ML estimates for known or invented materials (not simulated directly):

At the ML-DFT (r2SCAN) level, Co5Ge3(30-32) (P-62m) shows a vacuum work function of 4.6 eV.